Surrogate-model predictions

According to estimated r²SCAN+rVV10, gold(001) in contact with C-terminated antiperovskite-type Ti₃AlC(111) (remark: this method has passed no lab check, and failed one on pairs that react) has an interface separation energy of 3.01 J/m².

At the estimated r²SCAN+rVV10 level, indium(001) on top of yttrium orthovanadate (110) (remark: this method failed a lab check: work of separation) shows a work of separation per unit area of 0.49 J/m².

At the estimated r²SCAN+rVV10 level, Pm-3m ScAl3(110) on P4/mmm TiAl(101) shows a work of separation per unit area of 2.57 J/m².

At the estimated r²SCAN+rVV10 level, zinc aluminate (100) on top of copper tantalum selenide (100) shows a work of separation per unit area of 0.8 J/m².

At the estimated r²SCAN+rVV10 level, ZrIr₃(110) on top of Ti₄O₅(101) shows a work of separation per unit area of 5.64 J/m².

At the estimated r²SCAN+rVV10 level, Nb₃B₂(111) on top of Ni₃Ge(100) shows a work of separation per unit area of 5.41 J/m².

At the estimated r²SCAN+rVV10 level, TiN(001) on YF3(111) (β-YF3 structure) (remark: this method failed a lab check: a work of adhesion's change between two substrates) shows an interface separation energy of 0.77 J/m².

At the estimated r²SCAN+rVV10 level, TmIn₃(100) on top of Hf₃AlN(010) shows a work of separation per unit area of 3.15 J/m².

At the estimated r²SCAN+rVV10 level, NbPd₃(001) on top of tungsten diselenide (0001) (remark: this method failed a lab check: work of separation) shows a work of separation per unit area of 1.32 J/m².

According to estimated r²SCAN+rVV10, niobium(110) in contact with B-terminated CuAl2-type ditungsten boride (001) (remark: this method has passed no lab check, and failed one on pairs that react) has an interface separation energy of 5.16 J/m².

According to estimated r²SCAN+rVV10, zirconium(0001) on top of dicobalt boride (211) has a work of separation per unit area of 4.78 J/m².

At the estimated r²SCAN+rVV10 level, iron(110) in contact with Sr-terminated orthorhombic perovskite-type strontium stannate (010) (remark: this method failed a lab check: a work of adhesion's change between two substrates) shows an interface separation energy of 1.34 J/m².

At the estimated r²SCAN+rVV10 level, Cmcm SnSe(010) on F-43m AlSb(100) shows a work of separation per unit area of 0.7 J/m².

According to estimated r²SCAN+rVV10, P63/mmc Ti3AlC2(0001) on Pnma Ir2Si(001) has a work of separation per unit area of 5.31 J/m².

According to estimated r²SCAN+rVV10, aluminum(111) on top of thallium indium ditelluride (110) (remark: this method failed a lab check: work of separation) has a work of separation per unit area of 0.8 J/m².

According to estimated r²SCAN+rVV10, Cu₂MgSiSe₄(010) on top of YCuS₂(001) has a work of separation per unit area of 0.44 J/m².

At the estimated r²SCAN+rVV10 level, SrN₆(001) on top of CuRhO₂(10-11) shows a work of separation per unit area of 1.09 J/m².

At the estimated r²SCAN+rVV10 level, Ru₅Si₃(010) on top of nickel(100) shows a work of separation per unit area of 4.3 J/m².

At the estimated r²SCAN+rVV10 level, SrNb₄O₆(001) on top of cobalt aluminate (100) (remark: this method failed a lab check: work of separation) shows a work of separation per unit area of 2.48 J/m².

At the estimated r²SCAN+rVV10 level, chromium tetraboride (101) on top of TbMg(100) shows a work of separation per unit area of 3.71 J/m².

According to estimated r²SCAN+rVV10, barium sulfide (100) on top of LuNiSb(110) has a work of separation per unit area of 0.82 J/m².

According to estimated r²SCAN+rVV10, Zr₅Si₃(10-10) on top of MnPd(101) has a work of separation per unit area of 3.48 J/m².

At the estimated r²SCAN+rVV10 level, P-3m1 BaMg2Bi2(0001) on I4/mmm SnF4(001) shows a work of separation per unit area of 0.82 J/m².

According to estimated r²SCAN+rVV10, P6/mmm SrAg5(0001) on P4132 Mo3Al2C(100) has a work of separation per unit area of 2.4 J/m².